Estimates, from a fitted model

compound | ML-estimated band gap energy [electronvolts]
CeFeO3 | 1.7
Ag1 Ba1 Bi1 Se3 | 1.0
CsIn0.8Ga0.2S2 | 3.3
Ca2Ta0.01InNb0.99O6 (space group P21/c) | 3.6
F3 Mo1 O2 Rb1 | 4.0
Br1 H5 O2 | 6.0
Cs2SnI1.7Cl4.3 | 2.7
Sb0.79Bi0.21SeI | 1.5
rubidium hexachlorohafnate (space group Fm-3m) | 5.3
Zn12Ge17(B4O29)2 | 4.9
Ni3 Se6 Te1 (space group R3) | 0.42
Dy1.99Ca0.01Se3 | 1.8
K3 Nb9 O32 W4 | 2.3
Be0.4Zn0.6O (space group P63mc) | 4.7
Cs0.99Rb0.01SmGeSe4 | 2.3
Ba1 O1 Se1 Zn1 | 3.3
ZnSe0.95O0.05 | 2.5
As2 Ga1 H1 O8 Rb2 | 4.9
N6 O19 Zn4 | 4.4
Ge1 K2 Se3 | 2.3
Na2 Se4 Sn1 Zn1 | 2.0
K2HAg3C6N6 | 3.9
Ag1 Ce1 Ho1 Se3 | 1.6
InNa1.75Sb5.5775As0.1725Se11 | 1.2
Sr3Sc2O5Te | 3.3
GaCu0.95Ni0.05O2 (space group R-3m) | 2.6
Hg1 K6 Te4 | 1.9
La0.99Y0.01AlTe2 | 0.67
Br2 Ca3 Fe2 O5 | 2.0
Cu1.7Ni0.3O | 2.4
scandium orthotantalate | 5.1
CdFeOSe | 1.6